Surrogate-model predictions

When orthorhombic Nb3B4(001) on tetragonal AgInSe2(101) is calculated with ML-estimated r2SCAN+rVV10 (remark: this method failed a lab check: work of separation), the W_sep is 2.41 J/m².
We ran ML-estimated r2SCAN+rVV10 on P21/c As2Se3(010) on Pnma ThSe2(101) and found that its W_sep is 0.3 J/m².
When CrB-type NiB(010) on β-SiB3(010) is calculated with ML-estimated r2SCAN+rVV10 (remark: this method failed a lab check: work of separation), the W_sep is 2.69 J/m².
When hexagonal NbB2(0001) on cubic AuZn(110) is calculated with ML-estimated r2SCAN+rVV10, the W_sep is 3.86 J/m².
We ran ML-estimated r2SCAN+rVV10 on half-Heusler DyNiSb(110) on orthorhombic KAs(001) and found that its W_sep is 0.88 J/m².
When Hf(0001) on an Al-ended LiAlO2(101) substrate is calculated with ML-estimated r2SCAN+rVV10 (remark: this method failed a lab check: a work of adhesion's change between two substrates), the W_sep is 2.36 J/m².
When cubic YPt3(100) on cubic Co2MnSi(110) is calculated with ML-estimated r2SCAN+rVV10, the W_sep is 4.02 J/m².
When cubic LiCl(100) on cubic BaZrO3(110) is calculated with ML-estimated r2SCAN+rVV10, the W_sep is 0.95 J/m².